These calculated values have been blurred a little, so none is exact.

For the R-3m Sr2NBr(10-14)/P-4m2 AlInP2(100) [zincblende (110)] heterojunction, we find the approximate r2SCAN+rVV10 with HSE06 band edges conduction band offset Ec(Sr2NBr) − Ec(AlInP2) to be about 1.1 eV.
With the approximate HSE06 + spin-orbit coupling functional, the conduction band offset Ec(In0.4375Al0.5625As) − Ec(AlAs0.5625Sb0.4375) for AlAs0.5625Sb0.4375/In0.4375Al0.5625As on InP(001) works out to -0.16 eV.
For substitutional Cd on the Al or Ga site at the Al0.5Ga0.5As/GaAs(001) heterointerface (sheet concentration of 1.56×10¹⁴ atoms/cm²), we find the approximate r2SCAN interface segregation energy with respect to a bulk-like site in GaAs to be about 0.1 eV.
The predicted (4+/2+) charge transition level above the VBM for a C atom occupying a N lattice site paired with a Si-on-N antisite in β-Si3N4 (remark: the host may rearrange around C_N–Si_N(+4); C_N–Si_N(+4) may not be converged; the host may rearrange around C_N–Si_N(+2)), using approximate r2SCAN, is about -0.44 eV.
When a Cu atom occupying a Ga lattice site paired with a Ga-on-As antisite in zinc-blende GaAs (No. 216) (remark: Cu_Ga–Ga_As can rearrange into a lower defect) is treated with approximate HSE06, the association energy (EF = Ev + Eg/2, energy cost of separating the pair) is about 1.0 eV.
The approximate r2SCAN number for the segregation energy from bulk Ge of S_Ge or S_Si at the Ge/Si(001) interface (sheet concentration of 0.84×10¹⁴ atoms/cm²) is about -0.1 eV.
Using approximate r2SCAN, we find that the migration energy along [0 1 0] for Hf hopping between interstitial positions in θ-Al2O3 (No. 12, net charge +4) (remark: The lowest form distorts the whole of the smaller supercell, so paths through it had only the larger one's lighter search; In r2SCAN a form with the displaced host atom further from the guest, or the host further rearranged, lies up to 0.3 eV below the lowest compact form) is 1.4 eV.
We consider substitutional N paired with Ni at an interstitial site in Si-I (remark: the host may rearrange around N_Si–Ni_i(-1)), for which the approximate r2SCAN association energy (N_Si⁻ + Ni_i⁰ ⇌ (N_Si-Ni_i)⁻, energy cost of separating the pair) is about 1.2 eV.
Going by approximate r2SCAN (VASP, on a learned potential's structure, coarse mesh), the energy of segregation per defect for the C-segregated Σ11(113) GB of Cu (2× cell, interstitial position 1) should be about -1.09 eV.
The highest transition state energy for dopant hopping that approximate HSE06 assigns to Hf migration by the vacancy mechanism in SnO2 (P42/mnm, rutile, on Sn's site, paired with a vacancy of Sn, charge -4) (remark: r2SCAN's barrier changed by -0.36 eV from the smaller supercell to the larger, so it may not be converged in the cell's size) is 2.72 eV.
Checked the approximate r2SCAN upper limit on E_mig for 3D diffusion for Br hopping between interstitial positions in fluorite-type CaF2 (No. 225, singly negative) and got about 0.50 eV.
The approximate r2SCAN prediction for the relative energy E_rel at the silicon site in the 1st atomic plane of Si0.5Ge0.5 (main interface site taken as zero) of a substitutional Mg impurity (Ge or Si site) at the Si0.5Ge0.5-on-Si(001) interface (sheet concentration of 1.69×10¹⁴ atoms/cm²) (remark: the alloy is an ordered stand-in) is 0.25 eV.
[approximate HSE06] The barrier to long-range migration in three dimensions for C hopping between interstitial positions in ordered zinc-blende Si0.5Ge0.5 (No. 216, net charge 0) is about 0.6 eV.
For substitutional Au paired with substitutional Ga in Si-I, approximate r2SCAN gives the (0/-) charge transition level above the VBM as 0.01 eV.
Approximate HSE06 + spin-orbit coupling predicts the ΔSBH for electrons for In in a void on the film side of the a-Ti0.50Si0.50/Si interface (sample 1, site 1, coordinated by 2 Ti and 8 Si) to be 0.12 eV.
Using approximate r2SCAN+rVV10 with HSE06 band edges, we find that the valence band offset Ev(BaZnOS) − Ev(RuAl2) for the Cmcm BaZnOS(010)/Fddd RuAl2(001) heterojunction is -2.65 eV.
The predicted metastable (+/0) charge transition level above the VBM for a C atom occupying an O lattice site in monoclinic ZrO2 (No. 14), using approximate r2SCAN, is about 2.27 eV.
